Formula  Symmetry  System  Theory  Result
LiCr(SeO4)2  C2/m  -  ML-r2SCAN+U  electron band mass 2.46 m_e
Cs12Na5BiCuTa5Te24  F222, #22  (010) facet  ML-r2SCAN+rVV10  surface energy γ 0.20 J m-2
Ba3LiB2Mo2N  Imm2, #44  -  ML-PBEsol  G 15.4 GPa
C4H6N4O3S2  P-1, #2  -  ML-r2SCAN+rVV10  electron band mass 5.2 m_e